Estimated by a model fitted to DFT

compound	method	remark	work of separation [J/m²]
NdHg(100) [Pm-3m] grown on Tb2O2Te(103) [I4/mmm]	ML-predicted r2SCAN+rVV10	this method failed a lab check: work of separation	1.64
RbH(100) [Fm-3m] grown on MgAl2O4(100) [Fd-3m]	ML-predicted r2SCAN+rVV10	-	1.53
Fm-3m Pt(111) on Fm-3m LiCl(100)	ML-predicted r2SCAN+rVV10	this method failed a lab check: work of separation	0.56
NdMg2(111) [Fd-3m] grown on Ge(111) [Fd-3m]	ML-predicted r2SCAN+rVV10	this method failed a lab check: work of separation	2.39
BaWO4(001) [I41/a] grown on IrP3(100) [Im-3]	ML-predicted r2SCAN+rVV10	-	0.52
InBi(001) [P4/nmm] grown on ZnAl2Se4(001) [I-4]	ML-predicted r2SCAN+rVV10	this method failed a lab check: work of separation	0.43
ScRh3(111) [Pm-3m] grown on Si(110) [Fd-3m]	ML-predicted r2SCAN+rVV10	this method failed a lab check: work of separation	3.93
Pd(001) on GeO2(100) (rutile structure)	ML-predicted r2SCAN+rVV10	this method failed a lab check: a work of adhesion's change between two substrates	0.79
P4/nmm ZrSiS(001) on P42/mnm MoO2(100)	ML-predicted r2SCAN+rVV10	-	0.47
YH2(111) [Fm-3m] grown on BP(110) [F-43m]	ML-predicted r2SCAN+rVV10	this method failed a lab check: work of separation	1.88
TiH2(112) [I4/mmm] grown on BaSe(100) [Fm-3m]	ML-predicted r2SCAN+rVV10	this method failed a lab check: work of separation	1.05
TiAl(101) [P4/mmm] grown on Si(110) [Fd-3m]	ML-predicted r2SCAN+rVV10	this method failed a lab check: work of separation	2.97
Na(110) [Im-3m] grown on Si2N2O(110) [Cmc21]	ML-predicted r2SCAN+rVV10	this method failed a lab check: work of separation	1.52
ZrH2(112) [I4/mmm] grown on InSe(0001) [P-6m2]	ML-predicted r2SCAN+rVV10	this method failed a lab check: work of separation	0.95
ZrNi3(10-10) [P63/mmc] grown on TiSe(10-10) [P63/mmc]	ML-predicted r2SCAN+rVV10	-	2.38
Fm-3m ThO2(111) on Pnma Ca3SiO(110)	ML-predicted r2SCAN+rVV10	-	0.73